Neural-network predictions.

- Ca3Al3TaGe2O14 (space group #150): ML-DFT-r2SCAN (remark: without LO-TO splitting) highest zone-center phonon 908 cm-1
- La2MgSnO6 (space group P21/c): ML-DFT-r2SCAN electronic permittivity 4.2
- Ba2Ca(BO3)2 (space group #12), N_{O} center: ML-DFT-HSE06 (remark: further charges may be stable) transition level above valence band (+1/0) 0.9 eV
- MoRh2Pd (space group Pmmn): ML-DFT-r2SCAN shear modulus 105 GPa